ML-r2SCAN+rVV10 with HSE06 band edges gives the Al(i) defect in MgAl2O4 (P2_1/m) (growth conditions giving the lowest defect formation energy) (remark: further charges may be stable) an energy of defect formation with the Fermi level at the gap centre of 3.2 eV. ML-hybrid DFT (HSE06) predicts that MgNi6As2P2 (Amm2) has an estimated energy band gap of 0.0 eV. ML-DFT (r2SCAN) gives Ag in contact with AlGaN2 (10-10) an interfacial energy of 2.1 J/m². ML-DFT (r2SCAN) gives Pd6Cu5Bi (P4/mmm) a bulk resistivity at room temperature of 7 μΩ cm.